According to ML-r2SCAN meta-GGA, Cu2Zn7Sn2 [#12] has an interband ε2 (3 eV) of 11.
According to ML-r2SCAN meta-GGA, Rh3MoAg4 [#166] has an interband ε2 (3 eV) of 16.
According to ML-r2SCAN meta-GGA, La4NiAl [F-43m] has an interband ε2 (3 eV) of 11.
According to ML-r2SCAN meta-GGA, CaHfNi [#129] has an interband ε2 (3 eV) of 11.
At the ML-r2SCAN meta-GGA level, Ti3Mo2Ni [#123] shows an interband ε2 (3 eV) of 19.
According to ML-r2SCAN meta-GGA, AlV5Si3Ni9Ge2 [#1] has an interband ε2 (3 eV) of 18.
According to ML-r2SCAN meta-GGA, Nb3Rh4Al [#51] has an interband ε2 (3 eV) of 21.
At the ML-r2SCAN meta-GGA level, ScNiPtMg5 [#44] shows an interband ε2 (3 eV) of 9.
At the ML-r2SCAN meta-GGA level, Sn3CuGe12 [#123] shows an interband ε2 (3 eV) of 19.
At the ML-r2SCAN meta-GGA level, Sc10NbSeS5 [R-3m] shows an interband ε2 (3 eV) of 8.
According to ML-r2SCAN meta-GGA, La3Ir2Sn4 [C2/m] has an interband ε2 (3 eV) of 14.
According to ML-r2SCAN meta-GGA, Pd2In5Zn5 [#71] has an interband ε2 (3 eV) of 9.
According to ML-r2SCAN meta-GGA, Hf2ZrTi9 [#1] has an interband ε2 (3 eV) of 16.
According to ML-r2SCAN meta-GGA, Mg5AgIn2Al2 [#127] has an interband ε2 (3 eV) of 6.7.
At the ML-r2SCAN meta-GGA level, Nb2AgGa [#47] shows an interband ε2 (3 eV) of 18.
At the ML-r2SCAN meta-GGA level, Sc3Cr5P4 [#6] shows an interband ε2 (3 eV) of 14.
According to ML-r2SCAN meta-GGA, PrRu4B4 [#142] has an interband ε2 (3 eV) of 18.
At the ML-r2SCAN meta-GGA level, SrTiPtCu [F-43m] shows an interband ε2 (3 eV) of 9.
According to ML-r2SCAN meta-GGA, Mn14FeCoSi8 [P63mc] has an interband ε2 (3 eV) of 15.
According to ML-r2SCAN+rVV10, BaIn2SnBi2 [#26] has an interband ε2 (3 eV) of 15.
According to ML-r2SCAN meta-GGA, LaCeNiCu2 [#63] has an interband ε2 (3 eV) of 12.
At the ML-r2SCAN meta-GGA level, Mg2CuIrAu4 [P3m1] shows an interband ε2 (3 eV) of 10.
According to ML-r2SCAN+rVV10, Ba2Au2Bi [#71] has an interband ε2 (3 eV) of 9.
According to ML-r2SCAN meta-GGA, Mo4SnGeC2 [#187] has an interband ε2 (3 eV) of 14.